compound, symmetry, system, functional, remark, result
R32 Ni3S2(10-11) on Fm-3m Co2FeAl(111), -, -, ML-r²SCAN+rVV10, this method failed a lab check, ideal work of separation 3.22 J/m²
BaNi2Al3, P3m1, -, ML-r²SCAN, -, compression modulus 75 GPa
"β-Ga1.5Al0.5O3/β-Al0.75In0.5Ga0.75O3 heterojunction, coherently strained to (001)-oriented β-Sc2O3", -, -, an ML model of a dielectric-dependent hybrid with spin–orbit coupling, this method failed a lab check, electron barrier from β-Al0.5Ga1.5O3 into β-Al0.75In0.5Ga0.75O3 -0.31 eV
"GaP0.6875As0.3125/Hg0.5Zn0.5S0.625Se0.375 heterojunction, coherently strained to (001)-oriented GaAs", -, -, ML-HSE06 with spin–orbit coupling, this method failed a lab check, electron barrier from GaAs0.3125P0.6875 into Hg0.5Zn0.5S0.625Se0.375 -1.00 eV
ZrInAgTe4, P4/nmm, -, ML-HSE, -, estimated VBM–CBM gap 0.34 eV
Ni2YbSi2, Cmcm, (111) face, ML-r²SCAN, -, work function Φ 4.05 eV
Ta0.61B0.39O2.11 glass, -, -, ML-r²SCAN+rVV10, a learned potential made the glass, Young's modulus (Y) 74 GPa
Al4CuPt3, Im-3m, -, ML-r²SCAN, -, estimated VBM–CBM gap 0.00 eV
2L-KC3H3O3, -, -, ML-r²SCAN+rVV10, this method failed a lab check, W_sep 0.223 J/m²
amorphous SiO2–HfO2 dielectric stack incorporating a layer of Pr–C–O with cation fractions of 75% Pr and 25% C, -, -, ML-r²SCAN, a learned potential made the glass; this method failed a lab check; the HfO2 is largely crystalline, gate threshold voltage shift -0.564 V
"SiTaOxNy glass (Si:Ta = 86:14, O:N = 60:40)", -, -, an ML model of a learned potential, -, specific mass 3.50 g/cm3
"In0.3125Al0.6875P0.875Sb0.125/ZnSe heterojunction, coherently strained to (110)-oriented GaAs", -, -, ML-HSE06 with spin–orbit coupling, this method failed a lab check, electron barrier from In0.3125Al0.6875P0.875Sb0.125 into ZnSe -0.04 eV